These calculated values have been blurred a little, so none is exact.

Entry for diffusion of the B_In-V_In complex in bixbyite In₂O₃ (3- charge state): approximate r2SCAN migration barrier (in all three dimensions) = 2.5 eV.
As for diffusion of the Co_Ta-V_Ta complex in rock salt TaC (remark: The search reached its limit of time before it had tried every likely hop, so a lower path is likelier than usual; The lowest form has the vacancy as far from the guest as the definition allows, so they may repel, and be kept together only by the definition), the migration barrier (in all three dimensions) with approximate r2SCAN comes out at 4.42 eV.
Turning to the Na_Sr–Na_Sr center in tetragonal SrTiO₃ (remark: sensitive to the host's soft mode; the perfect host can distort, which the reference lacks), the approximate HSE06 binding energy (positive if they attract) (Na_Sr(-1) + Na_Sr(-1) → Na_Sr–Na_Sr(-2)) amounts to 0.3 eV.
Approximate r2SCAN (VASP, relaxed) predicts the segregation energy from the bulk for the In-doped a-Ti₀.₅₀(Si,Ge)0.50/Si₀.₅Ge₀.₅ contact (wide sample 1, dopant on Si site 1 in plane 3, coordination: 2 Ge + 2 Si) to be about -0.36 eV.
If you need the transition level below conduction band (+2/+1) for a vacancy of Al next to a vacancy of N in wurtzite AlN (P63mc), approximate HSE06 gives 4.52 eV.
What does approximate r2SCAN give for the upper bound on the migration barrier (in all three dimensions) of Ar migration by the interstitial mechanism in SnO (P4/nmm, tetragonal, charge 0) (remark: The lowest form's or the saddle's largest moves, in the smaller cell and then in HSE06, add up to over 0.8 Å, so HSE06's value is less sure)? 1.46 eV.
Approximate r2SCAN+rVV10 predicts the unrelaxed work of separation for ML MoSSe (Se side down) in contact with Bi(0001) to be about 0.6 J/m².
Note that the approximate r2SCAN (VASP, relaxed) shift of the electron barrier for the selenium impurity occupying silicon site 2 in plane 2, surrounded by 4 Si, at an amorphous Ti₀.₃₃Si₀.₆₇ contact on silicon (sample 1) is about -0.18 eV.
Question: For WSeS on WSe2 (remark: this method failed a lab check: barrier for holes), what is the hole barrier from the lower sheet into the upper in approximate r2SCAN+rVV10 with HSE06 band edges? Answer: 0.8 eV.
For a system consisting of a V_O center in monoclinic ZrO₂ (No. 14), the approximate HSE06 transition level above valence band (+1/0) is about 4.4 eV.
If you need the lowest energy found relative to the nearest pair (charge +1, 3.93 Å apart) for the Al_Ge–V_O center in rutile GeO₂ (No. 136), approximate r2SCAN gives 0.40 eV.
If approximate dielectric-dependent hybrid + SOC is used for the junction between SrZr₀.₂₅Sn₀.₇₅O₃ and Sr₀.₅Pb₀.₅Zr₀.₅Ti₀.₅O₃ grown on Sr₀.₅Pb₀.₅Zr₀.₅Ti₀.₅O₃(001), the resulting hole barrier from the first layer into the second is -1.43 eV.
Here the hole barrier from the lower sheet into the upper for PtTeS on SnS2 (remark: this method failed a lab check: barrier for holes) is given by approximate r2SCAN+rVV10 with HSE06 band edges as about -1.0 eV.
The approximate HSE06 functional places the transition level below conduction band (-2/-3) for the C_O–Mg_Al center in sapphire (Al₂O₃) (remark: C_O–Mg_Al(-3) has rearranged away from the named sites) at about 3.11 eV.
Entry for the Cl_S–N_S center in tungstenite (WS₂) (No. 194): approximate HSE06 binding energy (positive if they attract) (between neutral defects) = about 1.8 eV.
The table lists the approximate PBE0 metastable transition level above valence band (+2/+1) for a N_O center in monoclinic HfO₂ (No. 14) as about 1.91 eV.
For the N_O–Hᵢ center in sinoite (Si₂N₂O), the approximate PBE0 transition level above valence band (0/-2) is about 5.86 eV.
The approximate r2SCAN result for the migration barrier (at least along [1 0 -1]) of Al migration by the interstitial mechanism in Si (Fd-3m, diamond-cubic, charge +1) is 0.80 eV.
